These calculated values have been blurred a little, so none is exact

| compound | space group | system | theory | remark | result |
|---|---|---|---|---|---|
| HfO2 | Pca21 | La_Hf-Sr_Hf complex | approximate HSE06 | - | binding energy of the -1 complex -0.17 eV |
| bulk 2H-WSe2 | - | complex of a vacancy on the Se sublattice and the V_W defect at nearest-neighbour separation | approximate HSE06 | the host may rearrange around v_Se–v_W(-2) | binding energy (positive if they attract) (v_Se(0) + v_W(-2) → v_Se–v_W(-2)) 2.31 eV |
| diamond cubic Si | Fd-3m | Ge on Si's site next to S on Si's site | approximate HSE06 | - | +2/+1 level below the conduction band minimum 0.46 eV |
| wurtzite GaN | - | iron at a gallium site next to an In_Ga substitution | approximate HSE06 | - | ε(+1/0) above the valence band maximum 0.1 eV |
| 2H-AlN | - | complex of a B_Al substitution and a V_N vacancy | approximate HSE06 | B_Al–v_N can rearrange into a lower defect | binding energy when E_F lies at the valence band's top 1.82 eV |
| 3C-SiC | - | Al on Si's site next to a vacancy of Si | approximate HSE06 | Al_Si–v_Si(-1) can rearrange into a lower defect; Al_Si–v_Si can rearrange into a lower defect; v_Si can rearrange into a lower defect | stabilization energy of the pair in Al_Si(-1) + v_Si(0) → Al_Si–v_Si(-1) -0.1 eV |
| rock-salt MgO | - | substitutional N on the O site in the first coordination shell of one Li atom in place of a host Mg atom | approximate HSE06 | - | reaction energy gain for Li_Mg(0) + N_O(+3) → Li_Mg–N_O(+3) 3.25 eV |
| HfZrO4 | Pc | C on O's site next to Ti on Hf's site, an ordered alloy | approximate HSE06 | the host may rearrange around C_O–Ti_Hf(+4) | transition level above valence band (+4/+2) 2.14 eV |
| zinc-blende InP | F-43m | empty In lattice site adjacent to one Se atom in place of a host P atom | approximate HSE06 | Se_P–v_In can rearrange into a lower defect | 0/-1 level relative to the VBM 0.06 eV |
| β-Ga2O3 | - | one Ca atom in place of a host Ga atom as a nearest neighbour of In substituting for Ga | approximate HSE06 | - | binding energy of the +1 complex 0.09 eV |
| diamond | - | Be_C substitutional defect adjacent to the C vacancy | approximate HSE06 | - | energy gain upon Be_C(-2) + v_C(0) → Be_C–v_C(-2) 4.2 eV |
| α-quartz SiO2 | - | P(i) carrying total charge -1 | approximate HSE06 | - | diffusion barrier (along [0 0 1]) 1.8 eV |